Estimated by a model fitted to DFT

Within ML-predicted r2SCAN+rVV10, cubic ZnS(100)/tetragonal CaGeN2(100) is found to have a W_sep of 1.86 J/m².